Estimated by a model fitted to DFT

tetragonal Ca4Sb2O(001) covered by hexagonal Cr2AlC(0001) by ML-estimated r²SCAN+rVV10 (remark: this method failed a lab check: work of separation) -> work per unit area to separate the interface into two free surfaces 1.7 J m-2